At the ML-r²SCAN+U shifted to the HSE06 gap level, CaScFeO4 (I4mm) shows an ordinary-ray index of refraction at a wavelength of 589 nm of 2.13.
At the ML-r²SCAN shifted to the HSE06 gap level, MgGa2PtO6 (R3, #146) shows an ordinary-ray index of refraction at a wavelength of 589 nm of 2.22.
At the ML-r²SCAN shifted to the HSE06 gap + spin-orbit coupling level, NaAc2UTe2S4 (R3c) shows an ordinary-ray index of refraction at a wavelength of 589 nm of 3.10.
At the ML-r²SCAN+rVV10 shifted to the HSE06 gap level, LiBaBiI6 (P312, #149) shows an ordinary-ray index of refraction at a wavelength of 589 nm of 2.38.
According to ML-r²SCAN+U shifted to the HSE06 gap, Gd2SeF4 (R-3m, #166) has an ordinary-ray index of refraction at a wavelength of 589 nm of 2.05.
At the ML-r²SCAN shifted to the HSE06 gap level, Zr2Pt2GaBi (I-42d, #122) shows an ordinary-ray index of refraction at a wavelength of 589 nm of 5.66.
At the ML-r²SCAN shifted to the HSE06 gap level, NaPuAsO4(SeO4) (I-4) shows an ordinary-ray index of refraction at a wavelength of 589 nm of 1.92.
At the ML-r²SCAN shifted to the HSE06 gap level, CsKGeF6 (P312, #149) shows an ordinary-ray index of refraction at a wavelength of 589 nm of 1.38.
According to ML-r²SCAN shifted to the HSE06 gap, Na3AgCl4 (I4/mmm) has an ordinary-ray index of refraction at a wavelength of 589 nm of 1.72.
According to ML-r²SCAN+rVV10 shifted to the HSE06 gap, BiH2Cl (R-3m) has an ordinary-ray index of refraction at a wavelength of 589 nm of 2.54.
According to ML-r²SCAN+rVV10 shifted to the HSE06 gap, Cs2SrBr2Cl2 (I4/mmm, #139) has an ordinary-ray index of refraction at a wavelength of 589 nm of 1.65.
At the ML-r²SCAN shifted to the HSE06 gap level, KNaPNbO5 (P4/nmm) shows an ordinary-ray index of refraction at a wavelength of 589 nm of 1.91.
According to ML-r²SCAN shifted to the HSE06 gap, Cu2MnSiSe4 (I-42m, #121) has an ordinary-ray index of refraction at a wavelength of 589 nm of 3.01.
According to ML-r²SCAN+rVV10 shifted to the HSE06 gap, YTeBr (P4/mmm, #123) has an ordinary-ray index of refraction at a wavelength of 589 nm of 2.88.
According to ML-r²SCAN shifted to the HSE06 gap, Na4Y3ScO8 (R-3m, #166) has an ordinary-ray index of refraction at a wavelength of 589 nm of 1.87.
According to ML-r²SCAN+U+rVV10 shifted to the HSE06 gap, C6H2Cl3OTl (P-4m2) has an ordinary-ray index of refraction at a wavelength of 589 nm of 1.98.
According to ML-r²SCAN shifted to the HSE06 gap, AgTiF6 (R-3) has an ordinary-ray index of refraction at a wavelength of 589 nm of 1.85.
According to ML-r²SCAN shifted to the HSE06 gap, LiH3F4 (R-3c, #167) has an ordinary-ray index of refraction at a wavelength of 589 nm of 1.36.
At the ML-r²SCAN shifted to the HSE06 gap level, La2Zr2O5Se2 (I4/mmm, #139) shows an ordinary-ray index of refraction at a wavelength of 589 nm of 2.38.
According to ML-r²SCAN shifted to the HSE06 gap, K2HfW3O12 (R-3m, #166) has an ordinary-ray index of refraction at a wavelength of 589 nm of 2.14.
At the ML-r²SCAN+rVV10 shifted to the HSE06 gap level, FrK2LaCl6 (R3, #146) shows an ordinary-ray index of refraction at a wavelength of 589 nm of 1.60.
According to ML-r²SCAN+rVV10 shifted to the HSE06 gap, K2RbTaTe4 (I-42m, #121) has an ordinary-ray index of refraction at a wavelength of 589 nm of 2.91.
At the ML-r²SCAN shifted to the HSE06 gap + spin-orbit coupling level, LiBaYBr6 (P312, #149) shows an ordinary-ray index of refraction at a wavelength of 589 nm of 1.81.
According to ML-r²SCAN+rVV10 shifted to the HSE06 gap, SnI2 (P-3m1) has an ordinary-ray index of refraction at a wavelength of 589 nm of 2.99.
At the ML-r²SCAN shifted to the HSE06 gap level, ScInH6 (R-3m, #166) shows an ordinary-ray index of refraction at a wavelength of 589 nm of 2.61.
At the ML-r²SCAN shifted to the HSE06 gap level, Cs3Sc(SbO4)2 (P-3m1, #164) shows an ordinary-ray index of refraction at a wavelength of 589 nm of 1.80.
According to ML-r²SCAN shifted to the HSE06 gap, Sr3HfTi2F18 (R-3m) has an ordinary-ray index of refraction at a wavelength of 589 nm of 1.56.
According to ML-r²SCAN shifted to the HSE06 gap + spin-orbit coupling, Bi2Te2BrCl (P3m1, #156) has an ordinary-ray index of refraction at a wavelength of 589 nm of 3.95.
According to ML-r²SCAN shifted to the HSE06 gap, NaAsP2O8 (P-3, #147) has an ordinary-ray index of refraction at a wavelength of 589 nm of 1.67.
At the ML-r²SCAN shifted to the HSE06 gap level, Sr3Sc4O9 (R3, #146) shows an ordinary-ray index of refraction at a wavelength of 589 nm of 1.99.
At the ML-r²SCAN shifted to the HSE06 gap level, Ca3YHf7O18 (P63/mmc, #194) shows an ordinary-ray index of refraction at a wavelength of 589 nm of 2.15.
According to ML-r²SCAN shifted to the HSE06 gap, V3GaBiIO13 (P3m1) has an ordinary-ray index of refraction at a wavelength of 589 nm of 2.29.